Neural-network predictions for possibly hypothetical materials.

| Formula | Space group | Functional | Estimated Eg [eV] |
|---|---|---|---|
| HfIr6Si5 | Amm2 | ML-r2SCAN | 0.00 |